# Surrogate-model predictions for known or invented materials (not first-principles results)

Crystal, Method, Remark, Barrier height for electrons going from the first layer to the second layer [eV]
In0.9375Al0.0625As0.875P0.125/Cd0.5Mg0.5Se heterostructure on InP(001), ML-HSE06 with spin–orbit coupling, this method failed a lab check, 0.49
Si0.71875Ge0.28125/Ge on Si0.40625Ge0.59375(110), ML-HSE06 with spin–orbit coupling, this method failed a lab check, 0.25
Hg0.3125Mg0.6875Te/CdS0.1875Te0.8125 on InSb(001), ML-HSE06 with spin–orbit coupling, this method failed a lab check, -0.35
In0.9375Al0.0625P/AlAs0.75P0.25 heterostructure on GaAs(001), ML-HSE06 with spin–orbit coupling, this method failed a lab check, 0.10
AlSb/AlAs0.0625Sb0.9375 on InAs0.625P0.375(001), ML-HSE06 with spin–orbit coupling, this method failed a lab check, 0.01
In0.25Ga0.75As0.125Sb0.875/GaP0.5Sb0.5 on In0.6875Al0.3125As(001), ML-HSE06 with spin–orbit coupling, this method failed a lab check, 0.08
Zn0.75Mg0.25Se0.375Te0.625/In0.625Al0.375As heterostructure on InP(001), ML-HSE06 with spin–orbit coupling, this method failed a lab check, -0.65
AlAs0.6875Sb0.3125/Al0.25Ga0.75As0.125Sb0.875 heterostructure on InP(001), ML-HSE06 with spin–orbit coupling, this method failed a lab check, 0.22